Source of all values: a machine-learned model estimating the named method's output, not calculations or measurements. Some random noise has been added.

Turning to Mg (0001) on Ti-terminated Ti2AlN (0001) with 5.0 atoms of nitrogen per square nanometre trapped beneath the film (remark: not checked against measurements), the ML-estimated r²SCAN film-substrate work of separation (including relaxation, with the impurity remaining on the surface where it is more stable) amounts to about 2.46 J/m².
The ML-estimated r2SCAN+rVV10 value of the relaxed separation energy per unit area for Si2N2O (110) covered first with fluorine at 8.7 atoms per nm² and then with TiN (001) (remark: this method failed its lab check) is about 1.3 J/m².
If ML-estimated r2SCAN+rVV10 is used for MgO (001) coated with Mg (0001), with 5.2e14 atoms/cm² of fluorine at the boundary (remark: this method failed a lab check: a work of adhesion's change between two substrates), the resulting relaxed adhesion energy (work per area to split the interface, minimized over which surface keeps the impurity) is about 0.5 J/m².
Applied to the Pd (111)/La2O3 (0001) stack with chromium at an areal density of 13.1 nm^-2 between the layers (remark: not checked against measurements), ML-estimated r²SCAN gives the relaxed film-substrate work of separation as 1.1 J/m².
For an interface holding 6.6e14 fluorine atoms per square centimetre between La (111) and Al-terminated Ti3AlC2 (0001) (remark: this method has passed no lab check, and failed one on pairs that react), the relaxed separation energy per unit area expected from ML-estimated r2SCAN+rVV10 is about 1.68 J/m².
Within ML-estimated r2SCAN+rVV10, the relaxed separation energy per unit area for Rh (111) deposited over an amount of carbon equivalent to 1/3 ML on LiNbO3 (11-20) (remark: this method failed a lab check: a work of adhesion's change between two substrates) comes to 0.90 J/m².
ML-estimated r2SCAN+rVV10 puts the relaxed separation work for the Cu (111)-on-Mo2N (001) interface carrying 3.7e14 atoms/cm² of boron (remark: this method has passed no lab check, and failed one on pairs that react) at about 3.1 J/m².
With exchange and correlation described by ML-estimated r2SCAN+rVV10, the relaxed film-substrate work of separation for the interface between Mg (0001) and TiB (101) containing chromium at a dose of 5.2e14 cm^-2 (remark: this method has passed no lab check, and failed one on pairs that react) is 2.43 J/m².
Result for Au (111) in contact with B-terminated W2B (001) across an interface containing aluminum at 9.7 atoms per nm² (remark: this method has passed no lab check, and failed one on pairs that react), ML-estimated r2SCAN+rVV10 level, relaxed separation work: 3.2 J/m².
Density functional theory with ML-estimated r²SCAN puts the relaxed adhesion energy (work per area to split the interface, minimized over which surface keeps the impurity) for Re (0001) on MoC (10-10) with 0.83 ML of fluorine where the two meet (remark: not checked against measurements) at about 0.06 J/m².
The ML-estimated r2SCAN+rVV10 result for the relaxed adhesion energy (work per area to split the interface, minimized over which surface keeps the impurity) of the Al (111)/AlN (10-10) junction incorporating 8.1e14 atoms/cm² of nitrogen (remark: this method failed its lab check) is 2.70 J/m².
We consider Mo2C (111) covered first with an amount of chromium equivalent to 0.58 ML and then with Pb (001) (remark: this method has passed no lab check, and failed one on pairs that react), for which the ML-estimated r2SCAN+rVV10 relaxed separation work is 2.4 J/m².
The ML-estimated r2SCAN+rVV10 result for the work of separation (relaxed, with the impurity staying on whichever surface gives the lower energy) of Re (0001) deposited over chlorine at 6.2 atoms per nm² on AlN (11-20) (remark: this method failed its lab check) is about 0.6 J/m².
The short answer is that the ML-estimated r2SCAN+rVV10 work of adhesion (energy per area to part the interface into relaxed surfaces, leaving the impurity where the energy is lower) for β-gallia-structured Ga2O3 (100) covered first with boron impurities at 1.2e15 cm⁻² and then with Os (0001) (remark: this method failed a lab check: a work of adhesion's change between two substrates) is 2.0 J/m².
Q: What is the ML-estimated r²SCAN film-substrate work of separation (including relaxation, with the impurity remaining on the surface where it is more stable) for the Al (001)-on-SrVO3 (110) interface carrying 9.7e14 atoms/cm² of nitrogen (remark: not checked against measurements)? A: 1.6 J/m².
As for Rh (001) on CaF2 (111) with oxygen at a coverage of 1/3 ML trapped beneath the film (remark: this method failed a lab check: a work of adhesion's change between two substrates), the relaxed adhesion energy (work per area to split the interface, minimized over which surface keeps the impurity) with ML-estimated r2SCAN+rVV10 comes out at 0.50 J/m².
Within ML-estimated r2SCAN+rVV10, the relaxed work of separation (impurity left on the energetically preferred surface) for an overlayer of NiAl (110) on Hf-terminated SrHfO3 (101) with nitrogen at an areal density of 10.5 nm^-2 at the buried interface (remark: this method failed a lab check: a work of adhesion's change between two substrates) comes to 1.6 J/m².
The ML-estimated r²SCAN value of the relaxed interfacial work of separation for a film of Ni (111) on LiTaO3 (11-20) with 11.1 atoms of carbon per square nanometre at the interface (remark: not checked against measurements) is 0.4 J/m².
